Estimates from a network trained on simulations for known or invented materials (not first-principles results):

Task: estimate the ML model of a dielectric-dependent hybrid with spin–orbit coupling result for the La0.5Y0.5Al0.25Ga0.75O3–SrSnO3 heterointerface on a (001) KTa0.75Nb0.25O3 substrate (remark: this method failed a lab check).
Answer: conduction band offset (second layer relative to the first layer) -2.10 eV

Q: What does an ML model of a dielectric-dependent hybrid with spin–orbit coupling give for the β-Al2O3–β-Ga1.75In0.25O3 heterointerface on a (010) β-In0.25Ga1.75O3 substrate (remark: this method failed a lab check)?
A: The conduction band offset (second layer relative to the first layer) is -2.12 eV.

Task: estimate the ML model of a dielectric-dependent hybrid with spin–orbit coupling result for YAl0.25Lu0.75O3/SrTiO3 on Sr0.5Pb0.5HfO3(001) (remark: this method failed a lab check).
Answer: conduction band offset (second layer relative to the first layer) -2.87 eV

Q: What does an ML model of a dielectric-dependent hybrid with spin–orbit coupling give for KTaO3/NaSbO3 on Ba0.5Sr0.5TiO3(001) (remark: this method failed a lab check)?
A: The conduction band offset (second layer relative to the first layer) is -1.25 eV.

Task: estimate the ML model of a dielectric-dependent hybrid with spin–orbit coupling result for the β-Ga0.75Al1.25O3–β-Sc2O3 heterointerface on a (010) β-Al1.25Ga0.75O3 substrate (remark: this method failed a lab check).
Answer: conduction band offset (second layer relative to the first layer) -0.12 eV

Q: What does an ML model of a dielectric-dependent hybrid with spin–orbit coupling give for the YIn0.75Al0.25O3–PbTiO3 heterointerface on a (001) Sr0.5Pb0.5TiO3 substrate (remark: this method failed a lab check)?
A: The conduction band offset (second layer relative to the first layer) is -1.94 eV.

Q: What does an ML model of a dielectric-dependent hybrid with spin–orbit coupling give for the Ag0.5K0.5TaO3–Sr0.5Pb0.5Sn0.5Ti0.5O3 heterointerface on a (001) LaScO3 substrate (remark: this method failed a lab check)?
A: The conduction band offset (second layer relative to the first layer) is 0.76 eV.

Q: What does an ML model of a dielectric-dependent hybrid with spin–orbit coupling give for β-Al0.75Ga1.25O3/β-In0.25Ga1.75O3 on β-Al0.25Ga1.75O3(001) (remark: this method failed a lab check)?
A: The conduction band offset (second layer relative to the first layer) is -0.83 eV.

Q: What does an ML model of a dielectric-dependent hybrid with spin–orbit coupling give for the BaTi0.25Hf0.75O3–YInO3 heterointerface on a (001) PbTiO3 substrate (remark: this method failed a lab check)?
A: The conduction band offset (second layer relative to the first layer) is 0.69 eV.

Q: What does an ML model of a dielectric-dependent hybrid with spin–orbit coupling give for the LaLuO3–KTaO3 heterointerface on a (001) KNbO3 substrate (remark: this method failed a lab check)?
A: The conduction band offset (second layer relative to the first layer) is -3.26 eV.

Task: estimate the ML model of a dielectric-dependent hybrid with spin–orbit coupling result for the β-AlGa0.75In0.25O3–β-Ga2O3 heterointerface on a (−201) β-Al0.5In0.25Ga1.25O3 substrate (remark: this method failed a lab check).
Answer: conduction band offset (second layer relative to the first layer) -0.65 eV

Task: estimate the ML model of a dielectric-dependent hybrid with spin–orbit coupling result for the β-Ga1.25Al0.75O3–β-AlGa0.5In0.5O3 heterointerface on a (001) β-Al0.75Ga1.25O3 substrate (remark: this method failed a lab check).
Answer: conduction band offset (second layer relative to the first layer) -0.61 eV

Task: estimate the ML model of a dielectric-dependent hybrid with spin–orbit coupling result for the Ag0.5K0.5NbO3–AgNbO3 heterointerface on a (001) GdScO3 substrate (remark: this method failed a lab check).
Answer: conduction band offset (second layer relative to the first layer) -0.04 eV

Task: estimate the ML model of a dielectric-dependent hybrid with spin–orbit coupling result for the LaScO3–Pb0.5Ba0.5HfO3 heterointerface on a (001) BaSnO3 substrate (remark: this method failed a lab check).
Answer: conduction band offset (second layer relative to the first layer) -1.23 eV

Q: What does an ML model of a dielectric-dependent hybrid with spin–orbit coupling give for the PbTiO3–Bi0.5La0.5GaO3 heterointerface on a (001) LaIn0.5Lu0.5O3 substrate (remark: this method failed a lab check)?
A: The conduction band offset (second layer relative to the first layer) is 1.05 eV.

Q: What does an ML model of a dielectric-dependent hybrid with spin–orbit coupling give for the β-Al1.25In0.5Ga0.25O3–β-Al1.25In0.25Ga0.5O3 heterointerface on a (010) β-Al0.5Ga1.5O3 substrate (remark: this method failed a lab check)?
A: The conduction band offset (second layer relative to the first layer) is 0.40 eV.

Q: What does an ML model of a dielectric-dependent hybrid with spin–orbit coupling give for the β-Al1.5In0.25Ga0.25O3–β-Ga1.25Al0.75O3 heterointerface on a (001) β-In0.5Ga1.5O3 substrate (remark: this method failed a lab check)?
A: The conduction band offset (second layer relative to the first layer) is -0.29 eV.

Task: estimate the ML model of a dielectric-dependent hybrid with spin–orbit coupling result for the β-Ga0.5Al1.5O3–β-AlGaO3 heterointerface on a (001) β-Ga2O3 substrate (remark: this method failed a lab check).
Answer: conduction band offset (second layer relative to the first layer) -0.37 eV

Q: What does an ML model of a dielectric-dependent hybrid with spin–orbit coupling give for the NaTaO3–NaNbO3 heterointerface on a (001) KTaO3 substrate (remark: this method failed a lab check)?
A: The conduction band offset (second layer relative to the first layer) is -0.71 eV.

Task: estimate the ML model of a dielectric-dependent hybrid with spin–orbit coupling result for KTaO3/SrSn0.25Ti0.75O3 on YInO3(001) (remark: this method failed a lab check).
Answer: conduction band offset (second layer relative to the first layer) 0.09 eV

Task: estimate the ML model of a dielectric-dependent hybrid with spin–orbit coupling result for the LaLuO3–KTaO3 heterointerface on a (001) K0.5Ag0.5TaO3 substrate (remark: this method failed a lab check).
Answer: conduction band offset (second layer relative to the first layer) -3.26 eV

Task: estimate the ML model of a dielectric-dependent hybrid with spin–orbit coupling result for LaScO3/LaAl0.5Sc0.5O3 on BiScO3(001) (remark: this method failed a lab check).
Answer: conduction band offset (second layer relative to the first layer) 0.01 eV

Q: What does an ML model of a dielectric-dependent hybrid with spin–orbit coupling give for the KNbO3–Bi0.5Y0.5ScO3 heterointerface on a (001) BaTiO3 substrate (remark: this method failed a lab check)?
A: The conduction band offset (second layer relative to the first layer) is 2.08 eV.

Task: estimate the ML model of a dielectric-dependent hybrid with spin–orbit coupling result for the NaSbO3–Ca0.5Pb0.5Zr0.5Hf0.5O3 heterointerface on a (001) AgTaO3 substrate (remark: this method failed a lab check).
Answer: conduction band offset (second layer relative to the first layer) 2.99 eV

Task: estimate the ML model of a dielectric-dependent hybrid with spin–orbit coupling result for the β-AlGaO3–β-Al0.75In0.5Ga0.75O3 heterointerface on a (010) β-Al0.75Ga1.25O3 substrate (remark: this method failed a lab check).
Answer: conduction band offset (second layer relative to the first layer) -1.28 eV

Q: What does an ML model of a dielectric-dependent hybrid with spin–orbit coupling give for the β-Al1.5In0.25Ga0.25O3–β-In0.5Al0.5GaO3 heterointerface on a (001) β-Al1.25Ga0.75O3 substrate (remark: this method failed a lab check)?
A: The conduction band offset (second layer relative to the first layer) is -1.01 eV.

Task: estimate the ML model of a dielectric-dependent hybrid with spin–orbit coupling result for the LaScO3–Bi0.5La0.5ScO3 heterointerface on a (001) LaIn0.5Lu0.5O3 substrate (remark: this method failed a lab check).
Answer: conduction band offset (second layer relative to the first layer) -1.56 eV

Task: estimate the ML model of a dielectric-dependent hybrid with spin–orbit coupling result for the β-Al0.25La0.25Sc1.5O3–β-AlGa0.75In0.25O3 heterointerface on a (001) β-Al0.75Ga1.25O3 substrate (remark: this method failed a lab check).
Answer: conduction band offset (second layer relative to the first layer) -0.78 eV

Task: estimate the ML model of a dielectric-dependent hybrid with spin–orbit coupling result for BaHf0.25Sn0.75O3/BaSnO3 on Ba0.5Sr0.5ZrO3(001) (remark: this method failed a lab check).
Answer: conduction band offset (second layer relative to the first layer) -1.52 eV

Task: estimate the ML model of a dielectric-dependent hybrid with spin–orbit coupling result for the PbTi0.25Hf0.75O3–BaGe0.25Ti0.75O3 heterointerface on a (001) NaSbO3 substrate (remark: this method failed a lab check).
Answer: conduction band offset (second layer relative to the first layer) -0.50 eV

Q: What does an ML model of a dielectric-dependent hybrid with spin–orbit coupling give for the β-Al1.25In0.5Ga0.25O3–β-Al0.5In0.25Ga1.25O3 heterointerface on a (010) β-Al1.25Ga0.75O3 substrate (remark: this method failed a lab check)?
A: The conduction band offset (second layer relative to the first layer) is -0.12 eV.

Task: estimate the ML model of a dielectric-dependent hybrid with spin–orbit coupling result for PbTiO3/AgTaO3 on KTaO3(001) (remark: this method failed a lab check).
Answer: conduction band offset (second layer relative to the first layer) 0.35 eV